Estimates, from a fitted model

# ML-estimated band-gap energy [eV]; ML-estimated volume per atom [Å³]; ML-estimated Debye temperature θ_D [K]
ZnScCsS3 is 2.80 25 253
Mg3Rb2Te4 is 3.12 35 166
Al2Be2Ge6Se8S3 is 1.90 23 248
CsIn0.3Sb0.7Te2 is 0.79 40 121
Si0.5Sn0.5O2 is 4.93 11.6 571
TiAg4Se4 is 1.28 24 166
Na2MnSe0.03O2.97 is 1.86 11.3 495
Rb2SnI0.81Br5.19 is 2.18 36 121
Ag1.68K1.32PSe4 (Pmn2_1, orthorhombic) is 2.21 27 168
Y4Ba6B14O33 is 5.36 12.7 378
K4Sc2PbSe4O15 is 4.29 15.9 311
Eu0.3Cu0.7C2N2O2 is 2.55 15.2 261
Cs2SnC16H22Cl6F2 is 3.97 13.6 187
CrO3I (C2/c, monoclinic) is 1.98 14.2 318
Eu0.16Nb2Bi1.84PbO9 is 3.08 13.8 333
Ce0.85La0.15O2 is 3.16 13.6 444